Estimates, from a fitted model

compound | ML-estimated total thermal conductivity [W/(m K)]
BaCaZnP2: 1.8
ZnLuO2 [No. 166]: 5.4
As0.3Ge0.7: 6.0
AsN0.02O1.98: 2.2
Zr2Dy2O7: 1.9
In2Ga3Sb3As2: 4.4
Tb6PbTe2: 4.7
Sc0.6Sb0.4Te: 4.2
NaI0.4F0.6 [No. 225]: 2.0
Na3PrSb2: 1.5
Tm2Rh12As7: 5.6
Mg2Ge0.7Si0.3: 3.9
LiSrPO4: 2.2
La2Pd2S7: 2.8
NaCr2C4: 13
Zr1.12Ir0.931Mo0.049Sb0.9: 5.8